1. rhombohedral Zr4CeN3(01-18) surface (space group R-3m, no. 166): ML-RPBE ΔE_H (RPBE) -0.93 eV
2. monoclinic LuAlO3 (LuAP) (space group C2/m, no. 12), (100) slab: ML-RPBE *CO adsorption energy ΔE from RPBE 0.04 eV
3. orthorhombic Mg2Se(111) surface (space group Pnma, no. 62): ML-RPBE ΔE_H (RPBE) -0.34 eV
4. orthorhombic Sn2Ni2In(010) surface (space group Cmmm, no. 65): ML-r²SCAN r2SCAN-calculated nitrogen adsorption energy ΔE_N 1.00 eV
5. cubic LiFe2Bi(110) surface (space group Fm-3m, no. 225): ML-RPBE *CO adsorption energy ΔE from RPBE -1.40 eV
6. LaPtAu (space group I4mm), (110) surface: ML-RPBE *CO adsorption energy ΔE from RPBE -0.86 eV
7. TiNbC (space group P3m1), (0001) surface: ML-RPBE *CO adsorption energy ΔE from RPBE -2.75 eV
8. BaSr2YSn4 (space group C2/m), (001) surface: an ML model of the study of adsorption in HSE06+D4 (starting from r2SCAN's structures) oxygen adsorption energy E_ads at the HSE06-D4 level -0.99 eV
9. hexagonal ZrTaIn4CoNi8Te8(0001) surface (space group P6_3/mmc, no. 194): ML-RPBE ΔE_C (RPBE) 3.33 eV
10. tetragonal Ag3AsSe3S(110) surface (space group P4/mmm, no. 123): ML-RPBE ΔE_F (RPBE) 0.76 eV
11. CdSbAs (space group P3m1), (11-20) surface: ML-RPBE ΔE_S (RPBE) -0.10 eV
12. orthorhombic Sc5Si2Te2(100) surface (space group Cmce, no. 64): ML-RPBE ΔE_O (RPBE) -2.36 eV
13. orthorhombic ordered Ge0.75Sn0.25O2(001) surface (space group Immm, no. 71): ML-RPBE ΔE_H (RPBE) -0.39 eV
14. monoclinic CeSbO4(100) surface (space group P2_1/c, no. 14): ML-RPBE *CO adsorption energy ΔE from RPBE -0.20 eV
15. orthorhombic MgRh3(100) surface (space group Pmmn, no. 59): ML-RPBE ΔE_O (RPBE) -0.06 eV
16. tetragonal Pd3AuZn4(104) surface (space group P4/mmm, no. 123): ML-RPBE ΔE_H (RPBE) -0.01 eV
17. orthorhombic Al2Ge9(012) surface (space group Pmma, no. 51): an ML model of the study of adsorption in HSE06 (starting from r2SCAN's structures) hybrid-DFT (HSE06) adsorption energy for *O -0.75 eV
18. TiNbGa (space group P63/mmc), (10-13) surface: an ML model of the study of adsorption in HSE06 (starting from r2SCAN's structures) hybrid-DFT (HSE06) adsorption energy for *H -1.31 eV
19. tetragonal SrTiO3 (STO) (space group I4/mcm, no. 140), (100) slab: ML-RPBE *OH adsorption energy ΔE from RPBE 1.09 eV
20. trigonal Cs6TaTi2Ag14(10-11) surface (space group P-3, no. 147): ML-RPBE ΔE_Cl (RPBE) -2.13 eV
21. tetragonal Ag8Te(101) surface (space group I4/mmm, no. 139): an ML model of the study of adsorption in HSE06 (starting from r2SCAN's structures) hybrid-DFT (HSE06) adsorption energy for *S -0.20 eV
22. Co2GaB (space group Pmm2), (111) surface: ML-RPBE ΔE_N (RPBE) -0.25 eV
23. Ni3Pt13Al2 (space group P-31m), (0001) surface: ML-RPBE *OH adsorption energy ΔE from RPBE 1.11 eV
24. orthorhombic YMo2Al2C2(100) surface (space group Pmmn, no. 59): an ML model of the study of adsorption in HSE06+D4 (starting from r2SCAN's structures) adsorption energy E_ads of CO calculated using HSE06 with the D4 dispersion correction -2.09 eV